Output of a DFT surrogate for materials that may not exist (not calculations).

crystal; space group; functional; ħω_p [eV]
Al8FeEr2; P4/mmm, No. 123; ML-r2SCAN meta-GGA; 3.5
Hf2NiFe5B2; P4/mbm; ML-r2SCAN meta-GGA; 2.6
Ti2HfPt9; P4/mmm; ML-r2SCAN meta-GGA; 2.0
ThZr3Si4Sn; I4, No. 79; ML-r2SCAN meta-GGA; 2.9